Calculated results with some random noise added

## monoclinic gallium(III) oxide, gallium-site lithium next to oxygen-site carbon (LiGa–CO)
approximate hybrid DFT (HSE06) results
remark: C_O–Li_Ga(+4) has rearranged away from the named sites; C_O(+5) may not be converged
binding energy (positive = bound) for Fermi level at the host's own trapped hole's level: 6.22 eV

## corundum (aluminum oxide), aluminum-site gallium next to aluminum-site gallium (GaAl–GaAl)
approximate hybrid DFT (HSE06) results
binding energy (positive = bound) for (Ga_Al–Ga_Al)^+ from Ga_Al^0 + Ga_Al^+: 0.07 eV